Estimates, from a fitted model

# ML-estimated band-gap energy [eV]; ML-estimated average atomic volume [Å³]; ML-estimated modulus of rigidity [gigapascals]
Hg4Sb2I3 1.47 33.2 9.9
K2MgSi5S12 3.74 23.8 13.8
Sr0.99Ba0.01O2 4.47 13.99 43.0
Ag2EuSiS4 2.27 21.8 19.2
CsPb2Cl0.4Br4.6 3.64 33.8 7.3
CsSnIF2 3.15 30.6 8.0
K4Zn3Bi2O8 2.98 17.14 22.7
BaAg2Si0.3Ge0.7Se3S 1.79 25.5 16.0